Estimates for ideal, clean interfaces

| Crystal | Theory | Remark | Interfacial work of separation [J m-2] |
|---|---|---|---|
| trigonal Ta₂C(0001)/rhombohedral LiCoO₂(10-14) | estimated r2SCAN+rVV10 | this method failed a lab check: work of separation | 3.85 |
| YAlO₃(001) with an Al(001) overlayer | estimated r2SCAN+rVV10 | this method failed a lab check: a work of adhesion's change between two substrates | 1.45 |
| W(100) [Im-3m]/cubic TiIr₃(110) | estimated r2SCAN+rVV10 | - | 5.93 |
| cubic Pd(100)/orthorhombic BaTiO₃(010) | estimated r2SCAN+rVV10 | this method failed a lab check: work of separation | 1.28 |
| Pnma HfSi(001) on I41/a CaWO4(112) | estimated r2SCAN+rVV10 | this method failed a lab check: work of separation | 1.27 |
| hexagonal Pd₂Ge(11-21)/trigonal Te(10-10) | estimated r2SCAN+rVV10 | this method failed a lab check: work of separation | 1.06 |
| hexagonal Ta₂GaC(0001)/cubic ZnSe(111)A | estimated r2SCAN+rVV10 | this method failed a lab check: work of separation | 2.17 |
| Fd-3m Bi2Ru2O7(111) on P63/mmc C(0001) | estimated r2SCAN+rVV10 | - | 0.49 |
| cubic NiAl(110)/cubic ThRh₃(110) | estimated r2SCAN+rVV10 | - | 4.29 |
| Im-3m Cr(111) on Fd-3m YPt2(111) | estimated r2SCAN+rVV10 | - | 3.71 |
| orthorhombic PtSi(011)/hexagonal YB₂(11-20) | estimated r2SCAN+rVV10 | - | 2.98 |
| P63/mcm Zr5Al3C(0001) on P4/mmm TiAl(001) | estimated r2SCAN+rVV10 | - | 3.79 |
| P63mc AlN(10-10) on P4/nmm TmOI(001) | estimated r2SCAN+rVV10 | - | 0.33 |
| orthorhombic Rb₂P₃(111)/cubic BaS(100) | estimated r2SCAN+rVV10 | - | 0.35 |
| cubic MgIn₂S₄(100)/cubic Cs₂ZrCl₆(100) | estimated r2SCAN+rVV10 | - | 0.22 |
| orthorhombic YGe(010)/cubic SiGe(110) | estimated r2SCAN+rVV10 | this method failed a lab check: work of separation | 2.07 |
| tetragonal Nb₄N₅(100)/tetragonal NbAs(101) | estimated r2SCAN+rVV10 | - | 2 |
| TiSi₂(001) [Fddd]/SnSe(100) [Pnma] | estimated r2SCAN+rVV10 | this method failed a lab check: work of separation | 0.96 |
| Fm-3m GdSb(100) on P42/mnm MgF2(110) | estimated r2SCAN+rVV10 | this method failed a lab check: work of separation | 0.91 |
| cubic Ta₃Al₂C(110)/cubic LaMg(110) | estimated r2SCAN+rVV10 | - | 2.79 |
| hexagonal TiSe(10-10)/tetragonal Pa(101) | estimated r2SCAN+rVV10 | - | 2.52 |
| monoclinic Nb₆C₅(110)/rhombohedral Ba₃P₂O₈(01-15) | estimated r2SCAN+rVV10 | this method failed a lab check: work of separation | 1.55 |
| cubic Cr(100)/cubic KNiF₃(100) | estimated r2SCAN+rVV10 | this method failed a lab check: work of separation | 0.97 |
| orthorhombic Ru₂Si(001)/cubic Nb₃Pt(100) | estimated r2SCAN+rVV10 | - | 4.61 |